Properties predicted by machine learning for real and hypothetical materials (not simulated directly)

Task: estimate the ML-r²SCAN+rVV10 result for Ba2AgPbCl8 (P-1).
Answer: formation energy -1.97 eV/atom